Surrogate-model predictions for real and hypothetical materials (not simulated directly).

ML-r²SCAN+rVV10 run on cubic TiW(100) [bcc (100)]/monoclinic Li3TaO4(001) (remark: this method failed a lab check) finished: work of separation = 1.95 J/m²
ML-r²SCAN+rVV10 run on C15 YRh2(111)/chalcopyrite AgInTe2(001) (remark: this method failed a lab check) finished: work of separation = 2.52 J/m²
ML-r²SCAN+rVV10 run on tetragonal InGaSb2(001) [zincblende (100)]/cubic AgSbF6(100) (remark: this method failed a lab check) finished: work of separation = 0.85 J/m²
ML-r²SCAN+rVV10 run on fcc Pt(100)/cubic LaP(100) (remark: this method failed a lab check) finished: work of separation = 3.22 J/m²
ML-r²SCAN+rVV10 run on R-3m HgIn(11-20) on Fm-3m GeTe(100) (remark: this method failed a lab check) finished: work of separation = 0.68 J/m²
ML-r²SCAN+rVV10 run on hexagonal Zr(10-11)/hexagonal MoSe2(0001) (remark: this method failed a lab check) finished: work of separation = 1.63 J/m²
ML-r²SCAN+rVV10 run on tetragonal TiAl(101)/orthorhombic Sr3As4(110) (remark: this method failed a lab check) finished: work of separation = 1.77 J/m²
ML-r²SCAN+rVV10 run on cubic Rb2Te(110)/tetragonal ZrO2(100) (remark: this method failed a lab check) finished: work of separation = 0.73 J/m²
ML-r²SCAN+rVV10 run on rhombohedral La4Ti3O12(10-14)/tetragonal MnO2(100) (remark: this method failed a lab check) finished: work of separation = 1.36 J/m²
ML-r²SCAN+rVV10 run on P63/mmc NiAs(10-10) on Fd-3m Gd2Ti2O7(100) (remark: this method failed a lab check) finished: work of separation = 0.73 J/m²
ML-r²SCAN+rVV10 run on cubic ScS(100)/cubic LaN(100), coincidence cell 2 (remark: this method failed a lab check) finished: work of separation = 0.98 J/m²
ML-r²SCAN+rVV10 run on P63/mcm Zr5Si3(10-10) on I-42d CdSnAs2(100) (remark: this method failed a lab check) finished: work of separation = 2.70 J/m²
ML-r²SCAN+rVV10 run on brownmillerite-type Ca2Al2O5(010)/cubic LiBr(110) (remark: this method failed a lab check) finished: work of separation = 1.15 J/m²
ML-r²SCAN+rVV10 run on monoclinic Ni3Sn4(001)/tetragonal Sm2O2Te(102), coincidence cell 3 (remark: this method failed a lab check) finished: work of separation = 0.93 J/m²
ML-r²SCAN+rVV10 run on hexagonal CdSe(0001)A/cubic GeTe(100) (remark: this method failed a lab check) finished: work of separation = 0.52 J/m²
ML-r²SCAN+rVV10 run on cubic ZnGa2O4(111)/anti-PbCl2-type Cs2S(001) (remark: this method failed a lab check) finished: work of separation = 1.68 J/m²